Machine-learning estimates, not calculations

At the ML-HSE06 level, interstitially diffusing K carrying total charge +1 in BN (hexagonal) shows a rate-limiting migration barrier of 0.31 eV. According to ML-estimated HSE06, C_int in charge state 0 in hafnon, HfSiO4 has a hopping barrier for long-range diffusion of 1.75 eV. According to ML-HSE06, migration of interstitial oxygen in C [Fd-3m] (diamond-cubic, charge 0) has a diffusion barrier of 3.38 eV. According to ML-HSE06, a complex of substitutional F on the Te sublattice and a V_Te vacancy in cubic CdTe has a binding energy of the complex formed via F_Te(+1) + v_Te(0) → F_Te–v_Te(+1) of 0.51 eV.